Estimated by a model fitted to DFT

Calculations on cubic BeSe(110) on cubic Rb2PbCl6(110) with estimated r2SCAN+rVV10 yield a work of separation of 0.39 J/m².
Calculations on cubic Mg2Ge(110) on monoclinic Cu2GeS3(010) with estimated r2SCAN+rVV10 yield a work of separation of 1.12 J/m².
With estimated r2SCAN+rVV10, we obtain for cubic NiSi2(110) on tetragonal Cu2CdSnS4(001) (remark: this method failed a lab check: work of separation) a work of separation of 0.75 J/m².
Calculations on Pbcm TlF(100) on P-3m1 La2O3(01-11) with estimated r2SCAN+rVV10 yield a work of separation of 0.39 J/m².
Calculations on Pb(001) on Ta2Si(112) (CuAl2 structure) with estimated r2SCAN+rVV10 (remark: this method has passed no lab check, and failed one on pairs that react) yield a work of separation of 1.79 J/m².
With estimated r2SCAN+rVV10, we obtain for I-42m Cu2ZnGeSe4(001) on P-4m2 AlGaAs2(112) [zincblende (110)] a work of separation of 0.51 J/m².
With estimated r2SCAN+rVV10, we obtain for cubic LaS(100) on cubic InAs(100) (remark: this method failed a lab check: work of separation) a work of separation of 1.51 J/m².
With estimated r2SCAN+rVV10, we obtain for tetragonal Bi2O2Te(101) on rhombohedral Sr2NI(0001) a work of separation of 0.21 J/m².
Calculations on cubic CsPbCl3(100) on tetragonal Ba2OTe(001) with estimated r2SCAN+rVV10 yield a work of separation of 0.41 J/m².
With estimated r2SCAN+rVV10, we obtain for trigonal Ta2N(11-2-1) on trigonal Hf2N2S(01-11) (remark: this method failed a lab check: work of separation) a work of separation of 2.34 J/m².
With estimated r2SCAN+rVV10, we obtain for the interface between Ni(001) and Si3N4(0001) (β-silicon nitride structure) (remark: this method failed its lab check) a work of separation of 2.85 J/m².
With estimated r2SCAN+rVV10, we obtain for monoclinic MgWO4(010) on rhombohedral SrNiF6(10-10) a work of separation of 0.54 J/m².
Calculations on tetragonal FePt(001) on cubic GeTe(100) with estimated r2SCAN+rVV10 (remark: this method failed a lab check: work of separation) yield a work of separation of 2.64 J/m².
Calculations on trigonal Ti2O(0001) on HfO2(210) (Pca21) with estimated r2SCAN+rVV10 (remark: this method failed a lab check: work of separation) yield a work of separation of 2.63 J/m².
With estimated r2SCAN+rVV10, we obtain for cubic ScNi2(111) on tetragonal Ca3BN3(110) (remark: this method failed a lab check: work of separation) a work of separation of 2.09 J/m².
With estimated r2SCAN+rVV10, we obtain for monoclinic Co2Al9(011) on rhombohedral Ti5Al2C3(0001) a work of separation of 3.86 J/m².